At the ML-r²SCAN with HSE06 band edges level, IrSn on GaSb (110) (remark: this method failed a lab check) shows an electron barrier of 0.40 eV.
According to ML-r²SCAN with HSE06 band edges, ZrGa on β-Ga2O3(001) (remark: this method failed a lab check) has an electron barrier of 0.01 eV.
According to ML-r²SCAN with HSE06 band edges, AuSn on GaN (0001) (remark: this method failed a lab check) has an electron barrier of 0.96 eV.
At the ML-r²SCAN with HSE06 band edges level, ZrOs2 on F-terminated diamond(001) (remark: this method failed a lab check) shows an electron barrier of 0.51 eV.
According to ML-r²SCAN with HSE06 band edges, V3Rh on Si (110), with interfacial Pt (remark: this method failed a lab check) has an electron barrier of 0.67 eV.
According to ML-r²SCAN with HSE06 band edges, Zr2Ag on 6H-SiC(000-1) (remark: this method failed a lab check) has an electron barrier of 1.07 eV.
At the ML-r²SCAN with HSE06 band edges level, Ru on 4H-SiC (0001) (remark: this method failed a lab check) shows an electron barrier of 1.93 eV.
According to ML-r²SCAN with HSE06 band edges, Nb4N5 on SiGe (110) (remark: this method failed a lab check) has an electron barrier of 0.76 eV.
According to ML-r²SCAN with HSE06 band edges, TaIr on InAlP2(001) (remark: this method failed a lab check) has an electron barrier of 1.00 eV.
According to ML-r²SCAN with HSE06 band edges, Zr5Pb3 on SiGe (100) (remark: this method failed a lab check) has an electron barrier of 0.50 eV.
According to ML-r²SCAN with HSE06 band edges, ZrGa on Cd2SeTe (001) (remark: this method failed a lab check) has an electron barrier of 0.00 eV.
At the ML-r²SCAN with HSE06 band edges level, W2B on 3C-SiC (110) (remark: this method failed a lab check) shows an electron barrier of 0.53 eV.
According to ML-r²SCAN with HSE06 band edges, IrSi on 3C-SiC (100) (remark: this method failed a lab check) has an electron barrier of 0.62 eV.
At the ML-r²SCAN with HSE06 band edges level, LaPt5 on GaP (100) (remark: this method failed a lab check) shows an electron barrier of 1.28 eV.
According to ML-r²SCAN with HSE06 band edges, ScAs on c-BN(001) (remark: this method failed a lab check) has an electron barrier of 3.55 eV.
According to ML-r²SCAN with HSE06 band edges, K on SiGe(001) (remark: this method failed a lab check) has an electron barrier of 0.86 eV.
According to ML-r²SCAN with HSE06 band edges, Yb3Ge5 on Si (110) (remark: this method failed a lab check) has an electron barrier of 0.51 eV.
At the ML-r²SCAN with HSE06 band edges level, ScPt3 on Si (100) (remark: this method failed a lab check) shows an electron barrier of 0.52 eV.
At the ML-r²SCAN with HSE06 band edges level, YSb on Ge (110) (remark: this method failed a lab check) shows an electron barrier of 0.56 eV.
According to ML-r²SCAN with HSE06 band edges, Co on AlN (000-1) (remark: this method failed a lab check) has an electron barrier of 3.04 eV.
At the ML-r²SCAN with HSE06 band edges level, Sc5Si3 on Si(001), with segregated Al (remark: this method failed a lab check) shows an electron barrier of 0.20 eV.
According to ML-r²SCAN with HSE06 band edges, TiCo2Ga on 4H-SiC(000-1) (remark: this method failed a lab check) has an electron barrier of 1.38 eV.
According to ML-r²SCAN with HSE06 band edges, TiPdGe on InP (110) (remark: this method failed a lab check) has an electron barrier of 0.26 eV.
According to ML-r²SCAN with HSE06 band edges, TiNi2Ga on 3C-SiC (100) (remark: this method failed a lab check) has an electron barrier of 0.53 eV.
At the ML-r²SCAN with HSE06 band edges level, Ni2In on 3C-SiC (100) (remark: this method failed a lab check) shows an electron barrier of 0.70 eV.
At the ML-r²SCAN with HSE06 band edges level, Ir2Si on AlSb (001) (remark: this method failed a lab check) shows an electron barrier of 0.99 eV.
At the ML-r²SCAN with HSE06 band edges level, WGe2 on AlGaAs2 (001) (remark: this method failed a lab check) shows an electron barrier of 0.93 eV.
According to ML-r²SCAN with HSE06 band edges, ScGe on GaN(000-1) (remark: this method failed a lab check) has an electron barrier of 0.68 eV.
At the ML-r²SCAN with HSE06 band edges level, VIr3 on InGaP2 (001) (remark: this method failed a lab check) shows an electron barrier of 0.77 eV.
According to ML-r²SCAN with HSE06 band edges, WB on AlGaAs2 (110) (remark: this method failed a lab check) has an electron barrier of 0.69 eV.
According to ML-r²SCAN with HSE06 band edges, VB2 on Ge (110) (remark: this method failed a lab check) has an electron barrier of 0.51 eV.
According to ML-r²SCAN with HSE06 band edges, Ir2Si on GaN(000-1) (remark: this method failed a lab check) has an electron barrier of 0.61 eV.